SrMgSc2F10 (I4/mmm) by ML-r2SCAN shifted to the HSE06 gap => n(E ⊥ c) at 589 nm 1.51
LiCaBiCl<sub>6</sub> (P-31c, #163) by ML-r2SCAN shifted to the HSE06 gap + SOC => n(E ⊥ c) at 589 nm 2.02
KGaGeO<sub>4</sub> (P31c, #159) by ML-r2SCAN shifted to the HSE06 gap => n(E ⊥ c) at 589 nm 1.64
Mg2Ga3CoS8 (R-3m) by ML-r2SCAN shifted to the HSE06 gap => n(E ⊥ c) at 589 nm 2.79
CsK7Rb4In3As7 (P-3m1) by ML-r2SCAN+rVV10 shifted to the HSE06 gap => n(E ⊥ c) at 589 nm 3.05
BaMnWO6 (P312) by ML-r2SCAN+U shifted to the HSE06 gap => n(E ⊥ c) at 589 nm 2.26
SrISbO<sub>6</sub> (P-31c, #163) by ML-r2SCAN+U shifted to the HSE06 gap => n(E ⊥ c) at 589 nm 2.02
Ba<sub>7</sub>TaV<sub>6</sub>O<sub>20</sub> (P3, #143) by ML-r2SCAN+U shifted to the HSE06 gap => n(E ⊥ c) at 589 nm 2.48
Cd<sub>2</sub>AlCr<sub>3</sub>Se<sub>8</sub> (R-3m, #166) by ML-r2SCAN shifted to the HSE06 gap => n(E ⊥ c) at 589 nm 3.49
ZnMn<sub>4</sub>S<sub>5</sub> (I-4m2, #119) by ML-r2SCAN shifted to the HSE06 gap => n(E ⊥ c) at 589 nm 2.38
GdHBrCl (P-3m1, #164) by ML-r2SCAN+rVV10 shifted to the HSE06 gap => n(E ⊥ c) at 589 nm 2.05
TlAlTeO6 (P-31c) by ML-r2SCAN shifted to the HSE06 gap => n(E ⊥ c) at 589 nm 2.12